Surrogate-model predictions for real and hypothetical materials

ScRu2Si [Cmcm] / ML-r²SCAN / bulk modulus K 194 GPa
amorphous Se12S88 / an ML model of a learned potential / dens. 2.2 g/cc
Sr5Pb3F [I4/mcm] / ML-r²SCAN / plasma frequency 1.5 eV
glassy Al-Ga-Ta-O (cation ratio Al:Ga:Ta = 49:41:10) / an ML model of a learned potential / dens. 4.2 g/cc